Machine-learning estimates, not calculations

Within ML-predicted hybrid DFT (HSE06), the vacancy–beryllium complex (V_Sn–Be_Sn) in rutile tin(IV) oxide [P42/mnm, no. 136] is found to have a binding energy (positive if they attract) (between neutral defects) of 1.96 eV.
Within surrogate hybrid DFT (HSE06), the silicon–boron complex (Si_Ti–B_Ti) in rutile titanium(IV) oxide [P42/mnm, no. 136] is found to have a binding energy (positive if they attract) (B_Ti(0) + Si_Ti(0) → B_Ti–Si_Ti(0)) of 0.26 eV.
Within surrogate hybrid DFT (HSE06), the molybdenum–lutetium complex (Mo_In–Lu_In) in c-diindium trioxide is found to have a binding energy (positive if they attract) (Lu_In(0) + Mo_In(+1) → Lu_In–Mo_In(+1)) of 0.05 eV.
Within ML-predicted hybrid DFT (HSE06), the oxygen–boron complex (O_i–B_La) in hexagonal lanthanum sesquioxide (remark: shallow levels aren't counted) is found to have a transition level above valence band (+3/+2) of 0.59 eV.
Within ML-estimated hybrid DFT (HSE06), the nickel–phosphorus complex (Ni_i–P_Ga) in beta-gallium sesquioxide is found to have a binding energy (positive if they attract) (between neutral defects) of 0.82 eV.
Mo on Si's site next to interstitial Cu in HfSiO4 [I41/amd] was studied in ML-hybrid DFT (HSE06) (remark: shallow levels aren't counted), where its transition level below conduction band (+1/0) equals 2.23 eV.
Within estimated hybrid DFT (HSE06), the rhenium–phosphorus complex (Re_Sr–P_Ti) in tetragonal strontium titanium trioxide is found to have a binding energy (positive if they attract) (P_Ti(+1) + Re_Sr(+1) → P_Ti–Re_Sr(+2)) of 0.15 eV.
Within ML-predicted DFT (r2SCAN), Fe migration by the interstitial mechanism in ZrO2 [P42/nmc] (tetragonal, charge +3) is found to have a migration barrier of 1.93 eV.
The tellurium–selenium complex (Te_N–Se_N) in w-aluminium nitride was studied in estimated hybrid DFT (HSE06) (remark: shallow levels aren't counted), where its transition level below conduction band (+3/+2) equals 5.26 eV.
Within estimated hybrid DFT (HSE06), I on As's site next to interstitial Ni in cubic BAs [F-43m] (remark: shallow levels aren't counted) is found to have a transition level above valence band (+2/0) of 1.32 eV.
Phosphorus interstitial migration in moly disulfide [P63/mmc, no. 194] (bulk 2H, q=-1) was studied in ML-predicted DFT (r2SCAN), where its migration barrier equals 1.06 eV.
The oxygen–cobalt complex (O_i–Co_i) in elemental silicon-I was studied in surrogate hybrid DFT (HSE06) (remark: shallow levels aren't counted), where its transition level above valence band (+1/0) equals 1.11 eV.